Surrogate-model predictions

Compound & Space group & System & Theory & Result \\
\hline
sapphire (Al2O3) & - & In on Al's site next to Ti on Al's site & ML-predicted HSE06 & fixed-charge binding energy (q = +1) 0.07 eV \\
polar orthorhombic HfO2 & - & V_O defect adjacent to one Co atom in an interstitial position & ML-estimated HSE06 & binding energy (positive if they attract) (v_O(-2) + Co_i(-1) → v_O–Co_i(-3)) 1.34 eV \\
4H-SiC & P63mc & As_Si substitutional defect immediately neighbouring substitutional Zn on the Si site & estimated HSE06 & binding energy (positive if they attract) (Fermi level at mid-gap) 0.91 eV \\
Hf0.5Zr0.5O2 in hafnia's polar orthorhombic form, with Hf and Zr in alternate (001) planes & - & Sc_Hf-Ta_Zr complex & estimated HSE06 & energy lowering upon pairing, Sc_Hf(-1) + Ta_Zr(+1) → Sc_Hf–Ta_Zr(0) 0.25 eV \\